Approximate values from a learned model

Calculations on Ti2Ni5Ga (I4/mmm) with ML-r²SCAN yield a ΔHf of -0.44 eV atom⁻¹. With ML-HSE, we obtain for Rh2Ga4Se9 (C2/m) a ΔHf of -0.64 eV atom⁻¹. With ML-r²SCAN, we obtain for Sb4NbCo (P3m1) a ΔHf of -0.09 eV atom⁻¹. Calculations on Th10CoZn3 (P6_3/mmc) with ML-r²SCAN yield a ΔHf of -0.12 eV atom⁻¹. With ML-r²SCAN, we obtain for Mg2B2In (P4/mmm) a ΔHf of -0.01 eV atom⁻¹. Calculations on YInSi2B2O10 (P3_1) with ML-r2SCANh yield a ΔHf of -2.88 eV atom⁻¹. With ML-r²SCAN, we obtain for CaRhBO4 (P2_13) a ΔHf of -2.26 eV atom⁻¹. Calculations on C4H13GaO2 (P-1) with ML-r2SCAN+rVV10 yield a ΔHf of -0.40 eV atom⁻¹. Calculations on Ru4Al13 (C2/m) with ML-r²SCAN yield a ΔHf of -0.54 eV atom⁻¹. Calculations on ScThPaAs4 (P4mm) with ML-r2SCAN+rVV10 yield a ΔHf of -1.32 eV atom⁻¹. Calculations on WTe3O12 (R-3) with ML-r2SCANh yield a ΔHf of -1.25 eV atom⁻¹. With ML-HSEsol, we obtain for Ag2GaAlSe4 (I-4) a ΔHf of -0.65 eV atom⁻¹. Calculations on Ba12Mg4Ag2Bi5Mo3 (P4/nmm) with ML-r²SCAN yield a ΔHf of -0.49 eV atom⁻¹. With ML-r²SCAN, we obtain for Ti4ZnAlN2 (P-6m2) a ΔHf of -1.19 eV atom⁻¹. With ML-r²SCAN, we obtain for MnCu14Ge (P-1) a ΔHf of 0.02 eV atom⁻¹. With ML-r2SCAN+U+rVV10, we obtain for CrAcCl6 (P-31c) a ΔHf of -2.10 eV atom⁻¹. With ML-r2SCAN+rVV10, we obtain for Sr5Ti2N6 (C2/c) a ΔHf of -1.34 eV atom⁻¹. Calculations on Ca2Ni3Ge2 (Pmma) with ML-r²SCAN yield a ΔHf of -0.49 eV atom⁻¹. With ML-r²SCAN, we obtain for Sc2Ta2Bi2Pt8Rh (P4/nmm) a ΔHf of -0.78 eV atom⁻¹. Calculations on SrLa3Cd2 (P6/mmm) with ML-r²SCAN yield a ΔHf of -0.19 eV atom⁻¹. With ML-r²SCAN, we obtain for La2Zr15Sn4Ge3Pb9Au4 (R3m) a ΔHf of -0.63 eV atom⁻¹. With ML-r²SCAN, we obtain for Y4RhZn2Al (R-3m) a ΔHf of -0.53 eV atom⁻¹. With ML-r²SCAN, we obtain for Sr9Ga6Sn8Ge4 (R-3m) a ΔHf of -0.59 eV atom⁻¹. With ML-r²SCAN, we obtain for ZnMo5O8 (P2_1/c) a ΔHf of -1.77 eV atom⁻¹.